A fitted model's guesses for known or invented materials:

crystal	functional	remark	Φ$_{Bn}$ [eV]
TiPt$_8$ on a CdTe (110) substrate	ML-r2SCAN with HSE06 band edges	this method failed a lab check	0.1
Hf$_2$Ga$_3$ on a ZnTe (001) substrate	ML-r2SCAN with HSE06 band edges	this method failed a lab check	1.3
PdSb on GaN(0001)	ML-r2SCAN with HSE06 band edges	this method failed a lab check	0.9
VPt$_2$ on an AlGaSb$_2$ (001) substrate	ML-r2SCAN with HSE06 band edges	this method failed a lab check	0.6
TiNi on a Si (100) substrate, with Zr segregated at the interface	ML-r2SCAN with HSE06 band edges	this method failed a lab check	0.3
MnSi on an AlAs (110) substrate	ML-r2SCAN with HSE06 band edges	this method failed a lab check	0.8
IrGa on a β-Ga$_2$O$_3$ (001) substrate	ML-r2SCAN with HSE06 band edges	this method failed a lab check	0.8
Hf$_3$Rh$_5$ on a GaN (0001) substrate	ML-r2SCAN with HSE06 band edges	this method failed a lab check	0.9
Hf$_2$Ga$_3$ on a β-Ga$_2$O$_3$ (100) substrate	ML-r2SCAN with HSE06 band edges	this method failed a lab check	0.1
Cu on a β-Ga$_2$O$_3$ ($\bar{2}$01) substrate	ML-r2SCAN with HSE06 band edges	this method failed a lab check	1.0
ScNiSi on Ga2AsP(001)	ML-r2SCAN with HSE06 band edges	this method failed a lab check	0.9
Ta$_2$Co on an AlGaSb$_2$ (001) substrate	ML-r2SCAN with HSE06 band edges	this method failed a lab check	0.6